BiLaO₄(011) slab (P2₁, #4) by an ML model of the study of adsorption in HSE06+D4 (starting from r²SCAN's structures) => hydrogen adsorption energy E_ads at the HSE06-D4 level -2.5 eV
Mg₂Te₃(0001) slab (R3̄m, #166) by an ML model of the study of adsorption in HSE06 (starting from r²SCAN+rVV10's structures) => HSE06 ΔE_ads(H) 0.5 eV
As₁₀Se₃(0001) slab (R3̄m, #166) by ML-RPBE => adsorption energy of atomic nitrogen at the GGA-RPBE level 1.9 eV
HfW₃(0001) slab (P6₃/mmc, #194) by an ML model of the study of adsorption in HSE06 (starting from r²SCAN's structures) => HSE06 ΔE_ads(H) -1.1 eV
Al₇Au₃Ca₆Ga₁₄(001) slab (P4mm, #99) by ML-r2SCAN => E_ad of F using r²SCAN -2.1 eV
GeS₄Th(101) slab (I4₁/a, #88) by ML-RPBE => adsorption energy of atomic hydrogen at the GGA-RPBE level 0.5 eV
Ga₈Ta₄U(100) slab (I4/mmm, #139) by ML-RPBE => adsorption energy of OH calculated with the RPBE functional -1.3 eV
AgLa3As2Te2 (P-4m2), (112) surface by ML-RPBE => adsorption energy of atomic sulfur at the GGA-RPBE level -1.1 eV
BCoTa(001) slab (Pmmn, #59) by ML-RPBE => adsorption energy of OH calculated with the RPBE functional -1.1 eV
tetrairon mononitride (Fe₄N) (I4/mmm, #139), (114) facet by ML-RPBE => adsorption energy of atomic hydrogen at the GGA-RPBE level -0.6 eV
HfZn(101) slab (P4/mmm, #123) by ML-r2SCAN => E_ad of H using r²SCAN -1.1 eV
Ge₄Rh₆Ti(202̄1) slab (P6̄m2, #187) by ML-r2SCAN => E_ad of H using r²SCAN -0.9 eV
Hf₂S₄Tl(111) slab (P2/c, #13) by ML-RPBE => adsorption energy of CO calculated with the RPBE functional -0.6 eV
HfMgMo₃O₁₂(010) slab (Pna2₁, #33) by an ML model of the study of adsorption in HSE06+D4 (starting from r²SCAN's structures) => H₂O adsorption energy (HSE06+D4) -1.5 eV
C₆Ta₅Zr(131) slab (C2/m, #12) by ML-RPBE => adsorption energy of atomic nitrogen at the GGA-RPBE level 0.3 eV
Zn2AlGe2 (P-3m1), (0001) surface by an ML model of the study of adsorption in HSE06+D4 (starting from r²SCAN's structures) => hydrogen adsorption energy E_ads at the HSE06-D4 level -0.1 eV